Fe1 La1 Mg1 O6 V1 (space group #1) was studied in ML-r2SCAN+U shifted to the HSE06 gap, where its long-wavelength refractive-index anisotropy equals 0.096.
Within ML-r2SCAN+U shifted to the HSE06 gap, Cl6 Cs1 Mo1 Na1 (space group #163) is found to have a long-wavelength refractive-index anisotropy of 0.0109.
Within ML-r2SCAN shifted to the HSE06 gap, La8 O25 Te5 Y12 (space group #79) is found to have a long-wavelength refractive-index anisotropy of 0.059.
La1 Rb2 S8 Sc1 Si2 (space group #136) was studied in ML-r2SCAN+rVV10 shifted to the HSE06 gap, where its long-wavelength refractive-index anisotropy equals 0.075.
As1 Cd1 K2 Lu1 Se5 (space group #82) was studied in ML-r2SCAN+rVV10 shifted to the HSE06 gap, where its long-wavelength refractive-index anisotropy equals 0.262.
Within ML-r2SCAN+rVV10 shifted to the HSE06 gap, C26H42Si2 (space group #2) is found to have a long-wavelength refractive-index anisotropy of 0.269.
O6 Pt1 Sr4 (space group #167) was studied in ML-r2SCAN shifted to the HSE06 gap, where its long-wavelength refractive-index anisotropy equals 0.030.
Within ML-r2SCAN shifted to the HSE06 gap, Ga3 In9 N13 Sb1 (space group #9) is found to have a long-wavelength refractive-index anisotropy of 0.059.